Rough figures, taken from calculations and perturbed at random.

Within the approximate hybrid DFT (HSE06) approximation, the top of the highest hop in which the guest moves for the Cl–vacancy pair moving on the O sublattice in rhombohedral lanthanum aluminate (triply positive) (remark: The guest and the vacancy have formal charges of one sign, so they may repel, and be kept together only by the definition) takes the value about 1.16 eV.
For S for Ge in the film (site 7, with 4 Ti and 1 Ge as neighbours) at a contact of amorphous Ti0.50Ge0.50 on Ge, sample 2, the segregation energy from the bulk at the approximate r2SCAN (VASP, relaxed, force limit: 0.01) level of theory is -3.35 eV.
The value we adopt for the approximate HSE06 with spin–orbit coupling shift of the electron barrier of the boron dopant replacing silicon at site 2 of atomic plane 4 (coordinated by 4 Si) at the interface between silicon and amorphous Ti0.50Si0.50, sample 5 is about 0.76 eV.
Entry for Si on Hf's site next to Zr on Hf's site in monoclinic HfO2 (P21/c): approximate hybrid DFT (HSE06) binding energy (positive if they attract) (Fermi level at mid-gap) = 0.00 eV.
Here the top of the highest hop in which the guest moves for the F–vacancy pair moving on the O sublattice in bixbyite indium oxide (triply positive) (remark: The guest and the vacancy have formal charges of one sign, so they may repel, and be kept together only by the definition) is given by approximate hybrid DFT (HSE06) as 0.94 eV.
The approximate r2SCAN+rVV10 with HSE06 band edges electron barrier for Im-3m Ta(110) on P-421m BaTe3(100) (remark: this method failed a lab check: a barrier's change between two metals on one substrate) is 1.1 eV.
The value we adopt for the approximate hybrid DFT (HSE06) energy relative to the main interface site (in place of Ga, in the interior of In0.5Ga0.5As) of Sn_Ga or Sn_In at the In0.5Ga0.5As/InP(001) interface (1.43·10¹⁴ at./cm²) is about -0.09 eV.
